# Properties predicted by machine learning for possibly hypothetical materials (not first-principles results)

Q: What does ML-HSE06 with spin–orbit coupling give for the Hg0.0625Zn0.6875Cd0.25Se/In0.25Al0.6875Ga0.0625As0.875P0.125 heterojunction on In0.25Al0.75P(001) (remark: this method failed a lab check)?
A: The conduction band offset Ec(In0.25Al0.6875Ga0.0625As0.875P0.125) − Ec(Hg0.0625Zn0.6875Cd0.25Se) is 0.40 eV.

Q: What does ML-r2SCAN meta-GGA give for a CuLaP(10-13) slab (P6_3/mmc)?
A: The surface energy is 1.11 J/m².

Q: What does ML-r2SCAN meta-GGA give for Li3MoSe4 (I-42m)?
A: The formation enthalpy is -0.89 eV per atom.

Task: estimate the ML-r2SCAN meta-GGA result for a BaNbO7Re(11-1) slab (P2_1).
Answer: O adsorption energy (r2SCAN) 3.18 eV

Task: estimate the ML-r²SCAN+rVV10 with HSE06 band edges result for La2O3(0001) covered by Pt(111).
Answer: electron barrier height 3.19 eV

Task: estimate the ML-r2SCAN meta-GGA result for H10Mg4Pu (R-3m).
Answer: plasma frequency 0.54 eV

Q: What does ML-r2SCAN meta-GGA give for Na6Mn2ZnNi3S12 (C2/m)?
A: The predicted band gap Eg is 0.09 eV.

Q: What does an ML model of the study of adsorption in HSE06 (starting from r²SCAN's structures) give for the (011) surface of LaPt2Sb2 (P21/m)?
A: The ΔE_O* (HSE06) is -0.22 eV.

Q: What does ML-r2SCAN meta-GGA give for Mg4Pr2SnZn3 (P-4m2) (remark: 4f levels left out)?
A: The predicted band gap Eg is 0.00 eV.

Q: What does ML-r2SCAN meta-GGA give for Si(110) covered by Nb3Sb, with segregated Pt?
A: The interface energy is 0.04 J/m².

Task: estimate the ML-r²SCANh result for AgGaGe2O6 (C2/c).
Answer: ε(0) 7.8

Q: What does ML-r²SCAN+U give for InLuO5Sr2 (Cmc2_1)?
A: The hole effective mass is 3.8 m_0.